These calculated values have been blurred a little, so none is exact.

Approximate HSE06 predicts the complex binding energy for neutral defects (energy cost of separating the pair) for the vacancy-H pair (Va(Al)–Hᵢ) in theta-Al₂O₃ to be 5.92 eV.
For the band offset VBM(bottom layer) − VBM(top layer) for the CdBr₂/PtSe₂ vdW heterojunction (remark: this method failed a lab check: barrier for holes), the approximate r2SCAN+rVV10 with HSE06 band edges value is 2.31 eV.
Within the approximate r2SCAN approximation, the lowest total energy found for defects 4.47 Å apart minus that of the nearest pair in the 0 charge state for the N-Nb pair (N(O)–Nb(Zr)) in baddeleyite (O₂Zr) takes the value about 0.4 eV.
Result for BiOCl on GaSe, approximate r2SCAN+rVV10 with HSE06 band edges level, band offset CBM(top layer) − CBM(bottom layer): about -1.82 eV.
In approximate HSE06, the substitutional impurity energy in the bulk of the germanium, referenced to the principal interfacial site associated with Zn in place of Ge or Si at the interface of Ge on Si(110) (1.59×10¹⁴ per cm²) is about -0.05 eV.
